Estimates, from a fitted model

# ML-estimated band gap [eV]; ML-estimated enthalpy of formation [eV/atom]
GeSb 0.63 -0.02
CdSe0.95S0.05 (F-43m, cubic) 1.74 -0.72
NdErS3 2.27 -2.35
OsS1.7Mo0.3 (Pa-3, cubic) 1.48 -0.49
Pb3AsS4F 1.83 -0.68
Na1.9Ag0.1CdSnS4 2.55 -0.90
La1.97Pr0.03Se3 1.81 -2.26
HfBeSiBrN3 3.93 -1.50
K4(FeSe5)3 1.22 -0.62
Ga2BAs3O12 5.11 -1.83
PdP2S6 1.65 -0.31
Cs2AgSnAuCl10 1.95 -1.19
CoI0.3F2.7 3.87 -2.03
Pt0.77Ge0.23O2 1.82 -0.89
RbCu2Cl3 4.14 -1.23
YK0.2Cs0.8Te2 2.34 -1.62